# A fitted model's guesses for materials that may not exist

Calculations on Li$_2$KC$_6$N$_9$ (P6$_3$/m) with ML-r²SCAN yield a static permittivity of 4.91.
With ML-r2SCAN+U and PBEsol+U, we obtain for Y$_2$Mg$_2$W$_5$O$_{18}$ (P4$_2$/mnm) a static permittivity of 22.9.